# Neural-network predictions for possibly hypothetical materials (not simulated directly)

ML-r2SCAN+rVV10 gives a cubic LaRu$_2$(111)/monoclinic ScNbO$_4$(110) junction, lattice match 2 a potential step due to the interface dipole of -0.96 eV.

ML-r2SCAN+rVV10 predicts that R-3m B6O(0001) on Fm-3m HfO2(111) has a potential step due to the interface dipole of 1.08 eV.

ML-r2SCAN+rVV10 gives a tetragonal PrOBr(001)/orthorhombic GdScO$_3$(001) junction a potential step due to the interface dipole of -0.14 eV.

ML-r2SCAN+rVV10 predicts that Fm-3m SrCl2(111) on R-3m TlBiTe2(0001) has a potential step due to the interface dipole of 0.08 eV.

ML-r2SCAN+rVV10 gives a cubic YN(100)/orthorhombic CaSnO$_3$(001) junction a potential step due to the interface dipole of -1.12 eV.

ML-r2SCAN+rVV10 predicts that an orthorhombic AlTaO$_4$(010)/cubic CdTe(110) junction has a potential step due to the interface dipole of 0.16 eV.

ML-r2SCAN+rVV10 gives a tetragonal Ta$_5$Ge$_3$(110)/tetragonal BaTiO$_3$(110) junction a potential step due to the interface dipole of 0.51 eV.

ML-r2SCAN+rVV10 gives a rhombohedral CuInO$_2$(01$\bar{1}$2)/orthorhombic Sb$_2$Se$_3$(100) junction a potential step due to the interface dipole of 0.26 eV.

ML-r2SCAN+rVV10 predicts that P-3m1 CaMg2N2(0001) on R-3m Sr3V2O8(0001) has a potential step due to the interface dipole of 2.14 eV.

ML-r2SCAN+rVV10 gives Pbcn MgNb2O6(100) on Pnma MoO3(100) a potential step due to the interface dipole of -1.20 eV.

ML-r2SCAN+rVV10 gives Fm-3m Rb2S(110) on Fm-3m LiCl(100) a potential step due to the interface dipole of -1.00 eV.

ML-r2SCAN+rVV10 predicts that a M-fergusonite PrNbO$_4$(010)/tetragonal BaTiO$_3$(100) junction has a potential step due to the interface dipole of -0.58 eV.